Machine-learning estimates for possibly hypothetical materials (not calculations):

| Crystal | Symmetry | Case | Functional | Result |
|---|---|---|---|---|
| Mg2RhC | P63/mmc | (0001) surface | ML-RPBE | RPBE ΔE_ads(*H) -0.43 eV |
| ZrHf3N4 | Pm-3m, #221 | (100) slab | an ML model of the study of adsorption in HSE06 (starting from r²SCAN+rVV10's structures) | S adsorption energy (HSE06) -1.93 eV |
| Ti6C | R-3 | (0001) surface | an ML model of the study of adsorption in HSE06 (starting from r²SCAN's structures) | H adsorption energy (HSE06) -1.37 eV |
| In5Sn6 | C2/m, #12 | (111) slab | an ML model of the study of adsorption in HSE06+D4 (starting from r²SCAN's structures) | adsorption energy of hydrogen from HSE06 with the D4 dispersion correction 0.26 eV |
| V8SnSi9As6 | Pmm2 | (001) surface | ML-RPBE | RPBE ΔE_ads(*H) -0.07 eV |
| AgCuZnGeS4 | Pc | (010) surface | ML-r2SCAN | H adsorption energy (r2SCAN) 0.94 eV |
| Zr8Ga3Co8Ag | C222, #21 | (101) slab | ML-RPBE | RPBE ΔE_ads(*O) -2.19 eV |
| La12RuOs6 | R-3, #148 | (0001) slab | an ML model of the study of adsorption in HSE06 (starting from r²SCAN's structures) | F adsorption energy (HSE06) -2.48 eV |
| VPb2 | P6_422, #181 | (10-10) slab | ML-BEEF-vdW, on RPBE's structures | energy of adsorption Ead of hydrogen at the BEEF-vdW level -0.22 eV |
| cubic spinel ZnAl2S4 | - | (110) slab | an ML model of the study of adsorption in HSE06+D4 (starting from r²SCAN+rVV10's structures) | adsorption energy of sulfur from HSE06 with the D4 dispersion correction 0.17 eV |
| Hf2FeB2 | Cmmm, #65 | (010) slab | ML-RPBE | RPBE ΔE_ads(*C) 0.66 eV |
| LuY2GeSi4 | Amm2, #38 | (010) slab | ML-RPBE | RPBE ΔE_ads(*H) -0.16 eV |
| ZrTi3C2Sb2 | P3m1, #156 | (11-20) slab | an ML model of the study of adsorption in HSE06+D4 (starting from r²SCAN's structures) | adsorption energy of oxygen from HSE06 with the D4 dispersion correction -1.95 eV |
| Yb2Pt9Pd3 | Cmcm, #63 | (110) slab | ML-RPBE | RPBE ΔE_ads(*H) -0.52 eV |
| LiMg2Sc2AsS4 | C2/m, #12 | (131) slab | an ML model of the study of adsorption in HSE06 (starting from r²SCAN+rVV10's structures) | O adsorption energy (HSE06) 0.74 eV |
| LiNiSn | Pmmn | (001) surface | ML-RPBE | RPBE ΔE_ads(*H) -0.19 eV |